* LaIr2In2 (I4/mmm): ML-r2SCAN interband contribution to ε_2 at 5 eV 6.81
* tetragonal Mn₂Zn₂Ga (P4/mbm): ML-r2SCAN interband contribution to ε_2 at 5 eV 8.9
* ZnGa10CuAg3Rh (F-43m): ML-r2SCAN interband contribution to ε_2 at 5 eV 4.62
* Cu3SiAg4Pd6Cl (P-6m2): ML-r2SCAN interband contribution to ε_2 at 5 eV 4.87
* monoclinic Y₃Ga₃Al (C2/m): ML-r2SCAN interband contribution to ε_2 at 5 eV 9.3
* ScHfRh4Si2 (Amm2): ML-r2SCAN interband contribution to ε_2 at 5 eV 10.4
* tetragonal Sr₄Nb₄O₁₁ (P4/mmm): ML-r2SCAN interband contribution to ε_2 at 5 eV 2.10
* monoclinic NiPtSb (P2₁/m): ML-r2SCAN interband contribution to ε_2 at 5 eV 8.8
* orthorhombic Ba₁₀Mn₃Ni₂Ag₂Pb (Cmmm): ML-r2SCAN interband contribution to ε_2 at 5 eV 3.23
* trigonal La₈Mn₉SiTe₃₁ (P3m1): ML-r²SCAN+rVV10 interband contribution to ε_2 at 5 eV 7.74
* tetragonal SrVAu₂ (P4/mmm): ML-r2SCAN interband contribution to ε_2 at 5 eV 5.87
* tetragonal TaNb₂Al (P4/mmm): ML-r2SCAN interband contribution to ε_2 at 5 eV 12.0
* Sr6As5Co (P42/mnm): ML-r2SCAN interband contribution to ε_2 at 5 eV 6.76
* trigonal CaZrFe₂Ge₂ (P3̄m1): ML-r2SCAN interband contribution to ε_2 at 5 eV 8.19
* monoclinic TlNiS (P2₁/c): ML-r²SCAN+rVV10 interband contribution to ε_2 at 5 eV 6.70
* tetragonal Hf₄RhZn (I422): ML-r2SCAN interband contribution to ε_2 at 5 eV 8.07